Every entry in this file is a machine-learned estimate of what the listed functional would return, not a calculated or measured result. Some random noise has been added.

Note that the surrogate HSE06 pair binding strength (energy by which the neutral pair lies below its separate neutral constituents) for a complex of one Sc atom in an interstitial position and an extra Na atom between lattice sites at nearest-neighbour separation in ZrSiO4 (I41/amd) is about -0.1 eV.
For the V3B2/Si(111) interface with an interstitial Cr atom (remark: an idealized interface), the segregation energy at the surrogate r2SCAN level of theory is -3.3 eV.
Evaluating the defect-pair binding energy (all species neutral, positive for attraction) for the nearest-neighbour pair of interstitial F and S at an interstitial site in SiGe with surrogate HSE06 gives 1.1 eV.
The surrogate HSE06 data give the pair binding strength (energy by which the neutral pair lies below its separate neutral constituents) for a pair of adjacent defects in bixbyite Y2O3 comprising the Cd_Y substitutional defect and In substituting for Y as 0.50 eV.
Next is interstitial Fe paired with Co on a host lattice site at nearest-neighbour distance in Ge (Fd-3m), where surrogate HSE06 puts the neutral-pair binding energy at 1.86 eV.
The surrogate r2SCAN data give the interfacial work of separation for the interface between Cu(111) and paratellurite-type TeO2(101) containing S at a dose of 1.2e15 cm^-2 (remark: not checked against measurements) as 0.01 J/m2.
